To the reader: each result here is what a machine-learned model estimates the named functional would give, not a calculation or measurement. Some random noise has been added.

The estimated r2SCAN+rVV10 number for the work of separation after relaxation of TiAl(101) deposited over N at 1/3 monolayer coverage on tetragonal zirconia-structured HfO<sub>2</sub>(001) (remark: this method failed a lab check: a work of adhesion's change between two substrates) is 2.25 J m-2.
Estimated r2SCAN+rVV10 predicts the impurity-modified work of separation for the interface between Mo(110) and CoSi(110) containing 12.3 H atoms per square nanometre (remark: this method has passed no lab check, and failed one on pairs that react) to be 2.12 J m-2.
Modelling a complex of a Nb interstitial and a Co interstitial in zinc-blende ZnS with estimated DFT-HSE06, one finds that the binding energy of the complex (energy released on pairing) for neutral defects is 2.16 eV.
Turning to an interface holding O at a dose of 2.5e14 cm^-2 between Al(001) and MgO(001) (remark: this method failed a lab check: a work of adhesion's change between two substrates), the estimated r2SCAN+rVV10 relaxed adhesion energy (work per area to split the interface, minimized over which surface keeps the impurity) amounts to about 0.9 J m-2.
Turning to S on O's site next to interstitial Li in wurtzite ZnO (P63mc), the estimated DFT-HSE06 binding energy (positive if they attract) (between neutral defects) amounts to -0.2 eV.
Estimated DFT-HSE06 puts the pairing energy (positive means attraction) for neutral defects for N on Si's site next to Pd on Si's site in diamond cubic Si (Fd-3m) at 2.2 eV.
We report the estimated DFT-HSE06 sequential binding energy (energy with which the preformed neutral cluster holds one further neutral interstitial) for the complex formed when one Cr atom in an interstitial position joins the vacancy-centred Bi4V cluster in silicon as 0.2 eV.
Estimated complex binding energy (energy released on pairing) for neutral pair from neutral constituents for Sb on Si's site next to interstitial Ag in beta-Si3N4 (P63/m) (estimated DFT-HSE06): about 0.5 eV.
Note on the W_i defect trapped by a vacancy with one Se on neighbouring lattice sites in germanium (Ge): neutral-interstitial binding energy with estimated DFT-HSE06 is 2.8 eV.
For diamond cubic Si containing the Fe interstitial attached to the vacancy-dopant cluster Ge3V, the sequential binding energy (energy with which the preformed neutral cluster holds one further neutral interstitial) expected from estimated DFT-HSE06 is 3.3 eV.
In the case of the Ta(Si)–F(i) center in Si (elemental silicon), the Eb for neutral defects (positive means attraction) from estimated DFT-HSE06 is 2.2 eV.
According to estimated DFT-r2SCAN, the interface segregation energy (referenced to the dopant inside the semiconductor, negative if the best interface site attracts it) for a single Zn interstitial at the junction of a-Ga<sub>2</sub>O<sub>3</sub> and Ge(001) (remark: an idealized interface; a learned potential made the glass) equals about -2.7 eV.
[estimated DFT-r2SCAN] The film-substrate work of separation (including relaxation, with the impurity remaining on the surface where it is more stable) for the interface between TiN(001) and LiTaO<sub>3</sub>(11-20) containing C at 0.17 monolayer coverage (remark: not checked against measurements) is 0.8 J m-2.
Applied to a complex of As occupying one Se site and an added Sc atom on top of the layer at nearest-neighbour separation in single-layer WSe<sub>2</sub>, estimated DFT-HSE06 gives the binding energy (energy released when two neutral defects form a neutral pair) as 2.6 eV.
Note that the estimated DFT-HSE06 association energy (positive = bound) for neutral defects for the O–Bi complex (O_i–Bi_Mg) in rock-salt MgO is 4.3 eV.
Estimated relaxed work of separation for Pb(001) on TaSi<sub>2</sub>(10-11) with 6.3 atoms of N per square nanometre where the two meet (remark: not checked against measurements) (estimated DFT-r2SCAN): 0.8 J m-2.
[estimated DFT-r2SCAN] The segregation energy (best interface site versus semiconductor bulk, negative values favour pile-up) for a single Be atom replacing Si at an interface site in the NbSi<sub>2</sub> (CrSi2 type)/SiGe(110) stack (remark: an idealized interface) is -1.7 eV.
The entry for Os(0001) on B-terminated TiB<sub>2</sub>(0001) with 14.4 atoms of Si per square nanometre where the two meet (remark: this method has passed no lab check, and failed one on pairs that react) records the estimated r2SCAN+rVV10 relaxed film-substrate work of separation as 3.2 J m-2.
